Estimated by a model fitted to DFT

{"compound": "monoclinic HfO2", "space_group": "P21/c", "system": "In on Hf's site next to Nb on Hf's site", "method": "surrogate HSE06 hybrid DFT", "remark": "shallow levels aren't counted", "ε(1−/2−) − Ev [eV]": 4.74}